Estimated by a model fitted to DFT

estimated r²SCAN+rVV10 predicts that BaMg2As2(10-11) covered by PtSi(011) (remark: this method failed a lab check: work of separation) has a W_sep of 1.29 J/m^2. estimated r²SCAN+rVV10 predicts that YNiSb(100) covered by bcc W(100) (remark: this method failed a lab check: work of separation) has a W_sep of 3.2 J/m^2.